| Compound | Functional | Remark | Formation energy [eV/atom] |
|---|---|---|---|
| a-Si₀.₄₃Hf₀.₃₆Al₀.₂₁O₀.₉₆₇N₀.₆₁₈ | ML-r²SCAN+rVV10 | a learned potential made the glass | -2.47 |
| amorphous Ge24Se60Te16 | ML-r²SCAN+rVV10 | a learned potential made the glass | -0.12 |
| amorphous Zr43Si57 | ML-r2SCAN | a learned potential made the glass | -0.58 |
| amorphous 31Ta₂O₅-59.2TiO₂-9.9Al₂O₃ (mol%) | ML-r²SCAN+rVV10 | a learned potential made the glass | -3.15 |
| a-Si₄₄C₃₀H₂₆ (density 2.045 g/cm³) | ML-r²SCAN+rVV10 | a learned potential made the glass | 0.17 |
| amorphous 55.8ZnO-16.3Al₂O₃-17.4WO₃-10.5MgO (mol%) | ML-r²SCAN+rVV10 | a learned potential made the glass | -2.31 |
| a-Si₇₉N₂₁ (density 2.589 g/cm³) | ML-r²SCAN+rVV10 | a learned potential made the glass | -0.15 |
| Ni₈₀P₃Ta₇B₁₀ amorphous alloy | ML-r2SCAN | a learned potential made the glass | -0.10 |
| amorphous 72.6SiO₂-27.4In₂O₃ (mol%) | ML-r²SCAN+rVV10 | a learned potential made the glass | -2.47 |
| a-Ta₃₁Se₅₃Te₁₆ | ML-r²SCAN+rVV10 | a learned potential made the glass | -0.67 |
| a-Sb₅₇Se₂₇Ge₁₆ | ML-r²SCAN+rVV10 | a learned potential made the glass | 0.01 |
| amorphous Fe60Ti40 | ML-r2SCAN | a learned potential made the glass | 0.01 |
| a-Si₀.₇₆Al₀.₂₄O₀.₆₈₁N₀.₇₉₉ | ML-r²SCAN+rVV10 | a learned potential made the glass | -1.91 |
| amorphous 41.9Al₂O₃-19.4Ta₂O₅-38.7HfO₂ (mol%) | ML-r²SCAN+rVV10 | a learned potential made the glass | -3.29 |
| amorphous Zr77La23 oxide | ML-r²SCAN+rVV10 | a learned potential made the glass | -3.71 |
| Co₇₃Si₂₇ amorphous alloy | ML-r2SCAN | a learned potential made the glass | -0.13 |